Surrogate-model predictions for materials that may not exist.

ML-DFT (r2SCAN) gives amorphous Si56B25Ti19 oxynitride with 50% N (remark: a learned potential made the glass) a zero-frequency dielectric constant of 8.
ML-DFT (r2SCAN) predicts that RaAl$_{2}$F$_{8}$ (C2/m, monoclinic) has an optical dielectric constant calculated with r2SCAN of 2.2.
ML-r2SCAN+U gives MgCoPdO4 (Imma) an effective hole mass of 2.8 m0.
ML-r2SCAN, quasi-harmonic to first order gives Ag6HgBr8 (Fm-3m) a direction-averaged linear expansion coefficient α$_{L}$(300 K) computed with the r2SCAN functional of 28 ×10⁻⁶ K⁻¹.
ML-HSE06+SOC gives the AlSb$_{0.5}$As$_{0.5}$/In$_{0.1875}$Al$_{0.5625}$Ga$_{0.25}$As heterojunction, coherently strained to (110)-oriented InAs$_{0.9375}$Sb$_{0.0625}$ (remark: this method failed a lab check) a CBM of In$_{0.1875}$Al$_{0.5625}$Ga$_{0.25}$As relative to AlAs$_{0.5}$Sb$_{0.5}$ of -0.7 eV.
ML-DFT (r2SCAN) gives BaOPd (P$\bar{3}$, trigonal) a bulk modulus of 68 GPa.
ML-r2SCAN+rVV10 gives monolayer MoSSe (S side down) on TiS2 an energy per unit area to separate the interface into unrelaxed slabs of 0.3 J/m2.
an ML model of a dielectric-dependent hybrid+SOC predicts that the Ag$_{0.5}$K$_{0.5}$NbO$_{3}$/KTaO$_{3}$ heterojunction, coherently strained to (001)-oriented SrHf$_{0.75}$Sn$_{0.25}$O$_{3}$ (remark: this method failed a lab check) has a VBM of K$_{0.5}$Ag$_{0.5}$NbO$_{3}$ relative to KTaO$_{3}$ of 0.3 eV.
ML-DFT (r2SCAN) predicts that a NbPd$_{3}$/AlGaAs$_{2}$(001) Schottky contact has an interfacial energy γ of 0.6 J/m2.
ML-hybrid DFT (HSE06) gives the (221) surface of Mg2ZnSe2S (P21) (from the bulk band edges) a valence band maximum below the vacuum level of 6.9 eV.
ML-HSE06 on a learned potential's paths gives migration of the yttrium interstitial in GaY$_{3}$P$_{4}$ (P$\bar{4}$3m, cubic) (ion charge: 3, path: the easiest) an E$_{mig}$ of 1.3 eV.
ML-DFT (r2SCAN) predicts that Sc$_{2}$V$_{6}$Si$_{5}$C (I4/mmm, tetragonal) has a predicted band gap E$_{g}$ of 0.0 eV.
ML-DFT (r2SCAN) predicts that Ti$_{3}$Hf$_{13}$ (Amm2, orthorhombic) has a bulk modulus of 110 GPa.
ML-r2SCAN+rVV10 with HSE06 band edges predicts that the RbLuSe$_{2}$(10$\bar{1}$4) [R$\bar{3}$m]/MoO$_{3}$(100) [Pnma] heterojunction has a VBM of RbLuSe$_{2}$ relative to MoO$_{3}$ of 3.0 eV.
ML-DFT (r2SCAN) predicts that RaV$_{2}$TeO$_{8}$ (R32, rhombohedral) has a m$_{e}$* of 4 m0.
ML-DFT (r2SCAN) gives a neutral copper vacancy defect in Cu$_{7}$Si$_{2}$Te$_{2}$ (Imm2, orthorhombic) (at the Cu-rich extreme) a formation enthalpy of 0.0 eV.